{"formula": "CsFe2Si", "sg": "P4/mmm, no. 123", "xc": "ML-r²SCAN", "elastic stiffness constant C66 [GPa]": 34}
{"formula": "YZrN2", "sg": "P4/mmm, no. 123", "xc": "ML-r²SCAN", "elastic stiffness constant C66 [GPa]": 173}
{"formula": "GaAu2U2", "sg": "P4/mbm, no. 127", "xc": "ML-r²SCAN", "elastic stiffness constant C66 [GPa]": 36}
{"formula": "RbBeGe7As8", "sg": "P-1", "xc": "ML-r2SCAN+rVV10", "elastic stiffness constant C66 [GPa]": 18}
{"formula": "Ir3Mn2Zn", "sg": "Cmmm, no. 65", "xc": "ML-r²SCAN", "elastic stiffness constant C66 [GPa]": 103}
{"formula": "Co3MnLa2As4", "sg": "P-4m2, no. 115", "xc": "ML-r²SCAN", "elastic stiffness constant C66 [GPa]": 58}
{"formula": "Cu4FeCsSi6O16", "sg": "P2_1/c, no. 14", "xc": "ML-r2SCAN+U", "elastic stiffness constant C66 [GPa]": 32}
{"formula": "VFe2GePt3Rh", "sg": "P4mm, no. 99", "xc": "ML-r²SCAN", "elastic stiffness constant C66 [GPa]": 59}
{"formula": "DyYCoB10", "sg": "C2/m", "xc": "ML-r²SCAN", "elastic stiffness constant C66 [GPa]": 181}
{"formula": "SnZn5Ti2", "sg": "Pbam, no. 55", "xc": "ML-r²SCAN", "elastic stiffness constant C66 [GPa]": 76}
{"formula": "MnCrBC", "sg": "P4/nmm, no. 129", "xc": "ML-r²SCAN", "elastic stiffness constant C66 [GPa]": 216}
{"formula": "CdPd2Zr", "sg": "I4/mmm, no. 139", "xc": "ML-r²SCAN", "elastic stiffness constant C66 [GPa]": 85}
{"formula": "AlCo4As3", "sg": "Pm, no. 6", "xc": "ML-r²SCAN", "elastic stiffness constant C66 [GPa]": 106}
{"formula": "InAsSe3S", "sg": "P1, no. 1", "xc": "ML-r2SCAN+rVV10", "elastic stiffness constant C66 [GPa]": 13}
{"formula": "Rh2IrGa", "sg": "P4/mmm", "xc": "ML-r²SCAN", "elastic stiffness constant C66 [GPa]": 128}
{"formula": "Cu2SeSO6", "sg": "Pnma, no. 62", "xc": "ML-r²SCAN", "elastic stiffness constant C66 [GPa]": 24}
{"formula": "Ru3In4Mg10O10", "sg": "C2, no. 5", "xc": "ML-r²SCAN", "elastic stiffness constant C66 [GPa]": 80}
{"formula": "Ba3Ge2Te6", "sg": "I4/mmm", "xc": "ML-r²SCAN", "elastic stiffness constant C66 [GPa]": 24}
{"formula": "Ga2PdFe3", "sg": "Fmm2, no. 42", "xc": "ML-r²SCAN", "elastic stiffness constant C66 [GPa]": 73}
{"formula": "Cr3SrPO6", "sg": "C2/c, no. 15", "xc": "ML-r²SCAN", "elastic stiffness constant C66 [GPa]": 36}
{"formula": "C16H12CdO5", "sg": "P2/c", "xc": "ML-r2SCAN+rVV10", "elastic stiffness constant C66 [GPa]": 10}
{"formula": "Bi4Y2CaSe5", "sg": "C2, no. 5", "xc": "ML-r2SCAN+rVV10", "elastic stiffness constant C66 [GPa]": 23}
{"formula": "Cr2ZrCP", "sg": "Cmcm, no. 63", "xc": "ML-r²SCAN", "elastic stiffness constant C66 [GPa]": 120}
{"formula": "Ca2Al2Bi24P2Rh11", "sg": "P-1", "xc": "ML-r²SCAN", "elastic stiffness constant C66 [GPa]": 33}
{"formula": "SnRu2Cr2", "sg": "C2/c, no. 15", "xc": "ML-r²SCAN", "elastic stiffness constant C66 [GPa]": 84}
{"formula": "Pd8InGa2", "sg": "C2/m", "xc": "ML-r²SCAN", "elastic stiffness constant C66 [GPa]": 63}
{"formula": "SIn5", "sg": "I4/mcm, no. 140", "xc": "ML-r²SCAN", "elastic stiffness constant C66 [GPa]": 13}
{"formula": "Ga2Pt4NiMg", "sg": "P4/mmm, no. 123", "xc": "ML-r²SCAN", "elastic stiffness constant C66 [GPa]": 88}
{"formula": "WRu5Zn4", "sg": "P4/mmm", "xc": "ML-r²SCAN", "elastic stiffness constant C66 [GPa]": 130}
{"formula": "AlNi5Ba", "sg": "I-4m2, no. 119", "xc": "ML-r²SCAN", "elastic stiffness constant C66 [GPa]": 48}
{"formula": "Ga2HfLaSi", "sg": "I-4m2, no. 119", "xc": "ML-r²SCAN", "elastic stiffness constant C66 [GPa]": 74}
{"formula": "SnMnCuS4", "sg": "Imma, no. 74", "xc": "ML-r²SCAN", "elastic stiffness constant C66 [GPa]": 15}